crystal, symmetry, method, bulk modulus [GPa]
lanthanum oxyorthosilicate, C2/c, ML-r²SCAN+U+rVV10, 91
Sc₃Si, Pm3̄m, ML-DFT (PBEsol), 77
Mo3Se3Br, R-3, ML-r²SCAN+rVV10, 47.5
Ti2Mn2HfB6, Cmmm, ML-r2SCAN meta-GGA, 217